Estimates, from a fitted model

Columns: ML-estimated stiffness coefficient C44 [GPa]; ML-estimated thermal conductivity [W/(m K)]; ML-estimated enthalpy of formation [eV/atom]
Dy2MnO4 64 3.5 -3.37
Yb3V6Bi3Rh4S30 21.2 1.6 -0.90
KCaF3 20.5 4.4 -3.74
Mo0.3Sc0.7NbV 31.4 14 -0.04
YMnPd 35.5 13 -0.58
K4I2O 6.7 0.8 -1.54
Ta0.1Fe0.9 118 17 -0.05
Sc6Fe4Te6O27 41.9 2.4 -2.24
RbBaCl3 6.5 1.0 -2.66
GeC 178 536 0.12
Cu3PbO4 16.4 3.5 -0.82
Ba2Mg8Si3Ge6 40.3 1.6 -0.36
Ta0.78W0.22 85 47 -0.04
Rb2AgBiBr6 7.7 0.37 -1.22
CrCu2 72 32 0.09
Sb0.8Bi0.2OI 11.7 1.0 -0.95